Surrogate-model predictions

With estimated HSE, we obtain for a scandium–silicon defect pair (Sc_Si–Si_i) in c-Si an E_b (neutral defects, positive = bound) of 1.92 eV.
Calculations on a scandium–carbon defect pair (Sc_C–C_i) in 4H-SiC with estimated HSE yield an E_b (Fermi energy at the conduction band edge, positive = bound) of 0.39 eV.
Calculations on a gallium–magnesium defect pair (GaN–MgAl) in w-AlN with ML-HSE yield an E_b ((Ga_N-Mg_Al)^2- formed from Ga_N^- + Mg_Al^-, positive = bound) of -0.61 eV.
With surrogate HSE, we obtain for a sulfur-for-oxygen substitution complexed with a vanadium interstitial in monoclinic ZrO2 an E_b (Fermi energy at the conduction band edge, positive = bound) of 0.51 eV.
With ML-predicted HSE, we obtain for a selenium–chlorine defect pair (Se_C–Cl_i) in diamond (C) an E_b (Fermi energy at mid-gap, positive = bound) of 1.62 eV.
Calculations on a sulfur–beryllium defect pair (S_O–Be_i) in monoclinic HfO2 [#14] with estimated HSE yield an E_b ((S_O-Be_i)^4+ formed from S_O^2+ + Be_i^2+, positive = bound) of -0.62 eV.
With ML-estimated HSE, we obtain for a copper–nitrogen defect pair (Cu_i–N_i) in α-Al2O3 an E_b ((Cu_i-N_i)^2- formed from Cu_i^- + N_i^-, positive = bound) of 0.5 eV.
Calculations on a bromine–vacancy defect pair (BrO–VIn) in bixbyite In2O3 [#206] with ML-HSE yield an E_b ((Br_O-v_In)^2- formed from Br_O^+ + v_In^3-, positive = bound) of 2.55 eV.